Learned estimates of DFT results for real and hypothetical materials

In0.375Al0.3125Ga0.3125P/GaSb0.0625P0.9375, strained to Al0.8125Ga0.1875P (110) / ML-HSE06 + spin-orbit coupling (remark: this method failed a lab check) / conduction band lineup (GaP0.9375Sb0.0625 measured from In0.375Al0.3125Ga0.3125P) 0.37 eV
In0.25Ga0.75As0.25Sb0.75/InAs0.375P0.375Sb0.25, strained to InAs (001) / ML-HSE06 + spin-orbit coupling (remark: this method failed a lab check) / conduction band lineup (InAs0.375P0.375Sb0.25 measured from In0.25Ga0.75As0.25Sb0.75) -0.33 eV
AlSb/Ga0.6875Al0.3125Sb, strained to InAs (001) / ML-HSE06 + spin-orbit coupling (remark: this method failed a lab check) / conduction band lineup (Al0.3125Ga0.6875Sb measured from AlSb) -0.12 eV
Ge0.5625Si0.4375/Ge0.28125Si0.71875, strained to In0.4375Al0.5625P (001) / ML-HSE06 + spin-orbit coupling (remark: this method failed a lab check) / conduction band lineup (Si0.71875Ge0.28125 measured from Si0.4375Ge0.5625) -0.25 eV
Ga0.0625In0.9375As/Ga0.375In0.625As, strained to InAs (001) / ML-HSE06 + spin-orbit coupling (remark: this method failed a lab check) / conduction band lineup (In0.625Ga0.375As measured from In0.9375Ga0.0625As) 0.04 eV
Ga0.625In0.375P/Ga0.8125Al0.1875As, strained to GaAs (001) / ML-HSE06 + spin-orbit coupling (remark: this method failed a lab check) / conduction band lineup (Al0.1875Ga0.8125As measured from In0.375Ga0.625P) -0.10 eV
In0.9375Al0.0625As0.875Sb0.125/Al0.9375Ga0.0625As0.4375Sb0.5625, strained to GaSb (001) / ML-HSE06 + spin-orbit coupling (remark: this method failed a lab check) / conduction band lineup (Al0.9375Ga0.0625As0.4375Sb0.5625 measured from In0.9375Al0.0625As0.875Sb0.125) 1.03 eV
MgTe0.5625S0.4375/CdSe, strained to GaAs (001) / ML-HSE06 + spin-orbit coupling (remark: this method failed a lab check) / conduction band lineup (CdSe measured from MgS0.4375Te0.5625) -1.21 eV
MgSe/Hg0.4375Cd0.5625S0.5625Se0.4375, strained to InP (001) / ML-HSE06 + spin-orbit coupling (remark: this method failed a lab check) / conduction band lineup (Hg0.4375Cd0.5625S0.5625Se0.4375 measured from MgSe) -1.58 eV
Al0.875Ga0.125As/Hg0.1875Cd0.5Mg0.3125S on GaAs(001) / ML-HSE06 + spin-orbit coupling (remark: this method failed a lab check) / conduction band lineup (Hg0.1875Cd0.5Mg0.3125S measured from Al0.875Ga0.125As) -0.86 eV
In0.5625Ga0.4375P/AlAs on GaAs(110) / ML-HSE06 + spin-orbit coupling (remark: this method failed a lab check) / conduction band lineup (AlAs measured from In0.5625Ga0.4375P) -0.02 eV
GaSb/Si0.0625Ge0.9375 on GaSb(001) / ML-HSE06 + spin-orbit coupling (remark: this method failed a lab check) / conduction band lineup (Si0.0625Ge0.9375 measured from GaSb) -0.71 eV
In0.125Al0.5Ga0.375N/Ga0.75In0.25N, strained to GaN (0001) / ML-HSE06 + spin-orbit coupling (remark: this method failed a lab check) / conduction band lineup (In0.25Ga0.75N measured from In0.125Al0.5Ga0.375N) -0.85 eV
MgTe0.625Se0.375/InP, strained to GaSb (001) / ML-HSE06 + spin-orbit coupling (remark: this method failed a lab check) / conduction band lineup (InP measured from MgSe0.375Te0.625) -1.17 eV
In0.75Ga0.25P/Al0.5Ga0.5As0.375Sb0.625 on InP(001) / ML-HSE06 + spin-orbit coupling (remark: this method failed a lab check) / conduction band lineup (Al0.5Ga0.5As0.375Sb0.625 measured from In0.75Ga0.25P) 0.67 eV
In0.25Al0.0625Ga0.6875As/Al0.125Ga0.875As0.75P0.25, strained to GaAs (001) / ML-HSE06 + spin-orbit coupling (remark: this method failed a lab check) / conduction band lineup (Al0.125Ga0.875As0.75P0.25 measured from In0.25Al0.0625Ga0.6875As) 0.38 eV